a two-layer ZrCl2 slab was studied in ML-r²SCAN+rVV10 (remark: this method failed a lab check), where its separation work equals 0.25 J/m^2.
Within ML-r²SCAN+rVV10, Y3PTe2 (P-3m1) is found to have a formation enthalpy of -1.7 eV/atom.
Within ML-r²SCAN, a neutral Mn vacancy in Ta2Mn3H (R-3m) (in the manganese-rich limit) is found to have an energy of formation of 2.3 eV.
A (102)-oriented surface of LiCu2SbTe4 (I-42m) was studied in ML-r²SCAN+rVV10, where its surface energy γ equals 0.4 J/m^2.
Within ML-r²SCAN, Y5Ga3C4 (C2/m) is found to have a bulk modulus of 88 GPa.
the CoSn2/Ga2AsP(001) contact was studied in ML-r²SCAN with HSE06 band edges (remark: this method failed a lab check), where its φ_Bn equals 1.2 eV.
The (22-1) surface of Cd3TeS2 (Cc) was studied in ML-r²SCAN+rVV10, where its ionization energy equals 5.9 eV.
Within ML-HSE, Er2Te4Cl11 (C2/c) is found to have a formation enthalpy of -1.4 eV/atom.